Predictions of a model fitted to DFT for materials that may not exist (not simulated directly)

Crystal & Space group & Method & Result \\
\hline
Sc5IrGa4 & P4/mmm & ML-r2SCAN meta-GGA & √⟨v_F²⟩ 4.45 ×10⁵ m/s \\
MgCaMn4O8 & P1 & ML-r2SCAN+U & T$_{CW}$ -56 K \\